# Neural-network predictions for real and hypothetical materials

Crystal & Space group & Case & Functional & Remark & Result \\
\hline
lead(111)–brookite-type titanium dioxide (110) interface & - & - & ML-r2SCAN+rVV10 with HSE06 band edges & - & n-type Schottky barrier 0.43 eV \\
glassy Si0.57Ni0.28B0.15 & - & - & ML-DFT (r2SCAN) & a learned potential made the glass; the modulus is about 15% above a fully relaxed glass's & Young's modulus E 120 GPa \\
amorphous Ca2La2O5/silicon interface & - & - & ML-r2SCAN with hybrid band edges & a learned potential made the glass; this method failed a lab check & conduction band offset ΔEc (positive if lower in Si) 1.47 eV \\
crystalline Nb3Lu deposited on amorphous silica & - & - & ML-DFT (r2SCAN) & a learned potential made the glass; this method failed a lab check & effective work function 3.56 eV \\
Zn0.5Cd0.5Se–In0.5Ga0.5As heterointerface (substrate: InP(001)) & - & - & ML-HSE06 + spin-orbit coupling & this method failed a lab check & conduction band offset ΔEc (positive if lower in Zn0.5Cd0.5Se) -0.24 eV \\
amorphous Ti62Al20Ta18 oxide & - & - & ML-r2SCAN+rVV10 & a learned potential made the glass & material density 4.74 g/cc \\
cubic tantalum carbide (100)/zircon gadolinium vanadate (110) stack & - & - & ML-r2SCAN+rVV10 with HSE06 band edges & this method failed a lab check; 4f levels left out & n-type Schottky barrier 0.38 eV \\
NbCr2/InAlAs2(001) metal-semiconductor junction & - & - & ML-r2SCAN with HSE06 band edges & this method failed a lab check & n-type Schottky barrier 0.58 eV \\
YSi8Ni4 & I4/mmm & (0 0 1) facet & ML-DFT (r2SCAN) & - & work function 4.42 eV \\
magnesium gallate & Imma & Mn_Ga center, at the allowed chemical potentials that minimize its formation energy & ML-r2SCAN with HSE06 band edges & further charges may be stable & defect formation enthalpy with the Fermi energy at midgap 0.30 eV \\
Rb2PdSe2 & Immm & (1 1 0) facet & ML-r2SCAN+rVV10 & - & IP 3.42 eV \\
Sr2Sc4Bi2C2O15 & P2 & - & ML-r2SCAN+rVV10 & - & formation energy per atom -2.77 eV atom⁻¹ \\
Hf6SnTe12 & R-3 & (0001) facet & ML-DFT (r2SCAN) & - & surface energy γ 0.03 J/m² \\
a-Ga$_{17}$As$_5$Se$_{67}$S$_{11}$ & - & - & ML-r2SCAN+D3 & a learned potential made the glass & ΔEf -0.19 eV atom⁻¹ \\
RhIr2Ga3 & P4/mmm & - & ML-DFT (r2SCAN) & - & formation energy per atom -0.52 eV atom⁻¹ \\
TiFePd4 & Cmmm & (1 0 0) facet & ML-DFT (r2SCAN) & - & surface energy γ 1.79 J/m² \\
MnH3C7O3 & P-1 & - & ML-r2SCAN+rVV10 & - & estimated band-gap energy 2.92 eV \\
Ti2Ga3/Ga2AsSb(110) metal-semiconductor junction & - & - & ML-r2SCAN with HSE06 band edges & this method failed a lab check & n-type Schottky barrier 0.04 eV \\
Mg3TiRh4 & R-3m & - & ML-DFT (r2SCAN) & - & formation energy per atom -0.68 eV atom⁻¹ \\
I in Cu at 450 K & - & - & ML-DFT (r2SCAN) & - & free energy of solute segregation to grain boundaries -1.31 eV \\
BeAs2O6 & P4_2/mnm & temp. 300 K & ML-DFT (r2SCAN) & - & isotopically pure lattice thermal conductivity 34 W/m-K \\
rhenium(0001)–strontium orthotitanate (001) interface & - & - & ML-r2SCAN+rVV10 with HSE06 band edges & - & n-type Schottky barrier 0.31 eV \\
huntite (CaMg3(CO3)4) & - & Cl_O center, at the allowed chemical potentials that minimize its formation energy & ML-r2SCAN with HSE06 band edges & further charges may be stable & defect formation enthalpy with the Fermi energy at midgap 3.46 eV \\
cubic SiGe(110)/tetragonal strontium molybdate (101) heterostructure & - & - & ML-r2SCAN+rVV10 with HSE06 band edges & - & valence band offset ΔEv (positive if lower in SrMoO4) 3.98 eV \\
monolayer SnO on TiS2 & - & - & ML-r2SCAN+rVV10 with HSE06 band edges & this method failed a lab check & n-type Schottky barrier 3.22 eV \\
Zr3Nb on amorphous Al2O3 with 4.5 O/nm² between them & - & - & ML-DFT (r2SCAN) & a learned potential made the glass & unrelaxed work of separation 2.87 J/m² \\
K3Sr3As2P & P4/nmm & - & ML-hybrid DFT (HSE06) & - & estimated band-gap energy 1.51 eV \\
amorphous Al65Mg35 oxynitride with 5% N & - & - & ML-r2SCAN with HSE06's shift & a learned potential made the glass; this method failed a lab check & estimated optical band gap (Tauc) 4.75 eV \\
BiFe(NO3)2 & R-3 & - & ML-DFT (r2SCAN) & - & formation energy per atom -0.84 eV atom⁻¹ \\
Hf3GaC2 & P63/mmc & - & ML-DFT (r2SCAN) & without LO-TO splitting & highest phonon wavenumber at q = 0 (without LO–TO splitting) 625 cm⁻¹ \\
Cu2CdGeTe2Se2 & C2 & - & ML-r2SCAN and r2SCAN+rVV10 & - & high-frequency dielectric constant 13.3 \\
tin(100) contact to 1L MoSi2N4 & - & - & ML-r2SCAN+rVV10 & - & unrelaxed work of separation W_sep 0.32 J/m² \\